## In0.75Ga0.25As0.375P0.625/ZnS heterojunction, strained to GaAs (110)
ML-HSE06 + spin-orbit coupling results
remark: this method failed a lab check
electron barrier from the first layer into the second: 0.3 eV

## P/Sn-doped ZnO glass (12 cation % P and 8 cation % Sn)
ML-r²SCAN+rVV10 results
remark: a learned potential made the glass
density: 5.2 g/cm³